# Machine-learning estimates

a Sc₂C(011̄1) contact on BiCuS₂(001) was studied in ML-r²SCAN+rVV10 with HSE06 band edges (remark: this method failed a lab check), where its electron barrier equals 0.04 eV.
amorphous Sb76B24 oxide was studied in ML-r2SCAN (remark: a learned potential made the glass), where its static dielectric constant equals 13.3.
Ca and Sr on each other's sites in Ca3SrIr2O9 [C2/c] (charge: 0) was studied in ML-r2SCAN, where its energy to exchange two nearby atoms equals 0.31 eV.
Li2SrZn2Si2 [R-3m] was studied in ML-r²SCAN+rVV10, where its shear modulus equals 46.2 GPa.
Ba₄AgAu₃ [Pmm2] was studied in ML-r2SCAN, where its bulk modulus equals 30.5 GPa.
The (010) surface of Zr8AgAl2Pb4N4 [Pmm2] was studied in ML-BEEF-vdW, on RPBE's structures, where its adsorption energy of H by BEEF-vdW equals 0.02 eV.
Within ML-r²SCAN+rVV10 with HSE06 band edges, TiN(001) deposited on Sn-terminated SrSnO₃(010) (orthorhombic perovskite type) is found to have an electron barrier of -0.04 eV.
Within ML-r²SCAN+rVV10, Zn₃AsSe₄Br [P6₃mc] is found to have a mean electron effective mass of 0.49 m_e.
EuAuCd₂ [Pnna] was studied in ML-r2SCAN, where its formation energy equals -0.54 eV/atom.
Within ML-r2SCAN, the Y₃Mg–amorphous SiO₂ interface (remark: a learned potential made the glass; this method failed a lab check) is found to have an effective work function of 3.26 eV.
Within ML-PBEsol, Mn₄AlGe (051) [Amm2] is found to have a work function of 4.62 eV.
Within ML-r2SCAN, BiOsO4 [Cmcm] is found to have an electronic permittivity by r2SCAN of 11.1.